Estimates, from a fitted model

Columns: ML-estimated enthalpy of formation from the elements [eV/atom]; ML-estimated average volume per atom [Å³]
Sr0.02Pb0.98O1.968, -1.0, 13.86
Ba3Ga2O26Ta6V2, -2.9, 14.21
RhC2 (P4_2/mnm, tetragonal), 0.29, 10.04
INdO, -3.0, 25.3
KIO2Cl2, -1.0, 23.5
SePt2, -0.14, 17.51
BaAs2F12, -2.7, 14.84
KBrO2F2, -1.1, 17.35
Pb2V4Nd6Ca3O24, -3.1, 14.58
Fe5Er3O12, -2.6, 11.73
BiCuTl, 0.08, 24.2
CaAsH5O5.82N0.18, -1.5, 10.14
Er2Se2O7, -2.4, 13.91
NaB5O8, -2.6, 10.60
Rb6BiRh2Cl15, -1.6, 28.8
MoZn3O6, -1.9, 12.07
FeSi2Ir, -0.51, 12.43
HfCO4 (I41/amd), -2.7, 10.11
CoI3, -0.26, 33.9
SCN, 0.50, 17.87
PtTa3, -0.39, 17.12
BeNa2I4, -1.2, 35.4
Ba2Sr2SeO7, -2.6, 15.77
Au3Eu5, -0.71, 31.1
GaTbO3, -3.1, 11.34
Mo2.09Rh0.91, -0.05, 14.89
ScI3, -1.4, 38.3
AgSe, -0.10, 22.7
Y2Se3, -2.1, 27.8
CrMgS4 (P2/c), -0.9, 19.28
B7InO12, -2.6, 9.98
TlAs5, 0.02, 25.3